Q: What does ML-HSE06 give for TlThVTe5 [Pmma]?
A: The estimated band gap is 0.00 eV.

Q: What does ML-HSE06 give for Al7In5Sb10N2 [I41/acd]?
A: The estimated band gap is 0.34 eV.

Q: What does ML-DD-r2SCANH with spin-orbit coupling give for H4SiTiO6 [Pmn21]?
A: The estimated band gap is 6.98 eV.

Task: estimate the ML-HSE06 result for Cs2AsBr5 [P3121].
Answer: estimated band gap 3.20 eV

Task: estimate the ML-HSE06 result for EuSn2Br6 [R-3m].
Answer: estimated band gap 1.77 eV

Q: What does ML-HSE06 give for Ba2OSb [P21/c]?
A: The estimated band gap is 1.25 eV.

Q: What does ML-HSE06 give for In5PbSb3Te [P1]?
A: The estimated band gap is 0.21 eV.

Q: What does ML-HSE06 give for KBa2ReN4 [P21]?
A: The estimated band gap is 3.21 eV.

Task: estimate the ML-HSE06 result for AcY2Te [P4/nmm].
Answer: estimated band gap 0.00 eV

Task: estimate the ML-HSE06 result for Rb2Ge(O2)2 [C2/m].
Answer: estimated band gap 4.93 eV

Q: What does ML-DD-RSH-CAM with spin-orbit coupling give for PbZr3O7 [P21/m]?
A: The estimated band gap is 4.82 eV.

Q: What does ML-HSE06 give for BaGd2S4 [P2/m]?
A: The estimated band gap is 2.51 eV.

Task: estimate the ML-HSE06 result for RbNa2SnF8 [P2/m].
Answer: estimated band gap 4.51 eV

Task: estimate the ML-HSE06 result for LiYCl4 [I41/a].
Answer: estimated band gap 5.99 eV

Task: estimate the ML-HSE06 result for IrBi2NbTe2O10 [P-1].
Answer: estimated band gap 2.16 eV

Task: estimate the ML-HSE06 result for La2Zr3In4Sb2Pd6 [I-42m].
Answer: estimated band gap 0.24 eV

Q: What does ML-HSE06 give for Ag2Hg7Sb8I6 [C2/m]?
A: The estimated band gap is 1.19 eV.

Q: What does ML-DD-r2SCANH with spin-orbit coupling give for Ba4La7HfTi4AsS23 [Pmn21]?
A: The estimated band gap is 1.91 eV.

Task: estimate the ML-HSE06 result for Pd3GeN16F48 [R3m].
Answer: estimated band gap 2.84 eV

Q: What does ML-HSE06 give for LiPb3SiS4Br3 [P63]?
A: The estimated band gap is 3.40 eV.

Q: What does ML-HSE06 give for Cs3K4Rb3Tl4Br14 [P1]?
A: The estimated band gap is 4.33 eV.

Q: What does ML-HSE06 give for TlAsCl4 [Pbcm]?
A: The estimated band gap is 4.07 eV.

Q: What does ML-GW (G₀W₀@r2SCAN) give for Ca2OF2 [P21/c]?
A: The estimated band gap is 7.19 eV.

Task: estimate the ML-HSE06 result for (NH4)2PO3F·H2O [P21/c].
Answer: estimated band gap 7.11 eV